Surrogate-model predictions for materials that may not exist (not first-principles results):

melt-quenched amorphous Ti–Ge–Si–Ta–O (24.7 at.% Ti, 3.3 at.% Ge, 2.6 at.% Si, 2.3 at.% Ta and 67.1 at.% O) by ML-r²SCAN with HSE06's shift (remark: a learned potential made the glass; this method failed a lab check) -> index of refraction at 633 nm 2.23
melt-quenched amorphous Te₂₅.₂Hf₄.₂W₂.₉O₆₇.₆ by ML-r²SCAN with HSE06's shift (remark: a learned potential made the glass; this method failed a lab check) -> index of refraction at 633 nm 2.14
melt-quenched amorphous Si–Ti–O–N (27.8 at.% Si, 7.8 at.% Ti, 50.9 at.% O and 13.5 at.% N) by ML-r²SCAN with HSE06's shift (remark: a learned potential made the glass; this method failed a lab check) -> index of refraction at 633 nm 1.77
melt-quenched amorphous Al–Si–Ca–O–N (28.2 at.% Al, 10.6 at.% Si, 5.3 at.% Ca, 30.2 at.% O and 25.7 at.% N) by ML-r²SCAN with HSE06's shift (remark: a learned potential made the glass; this method failed a lab check) -> index of refraction at 633 nm 1.85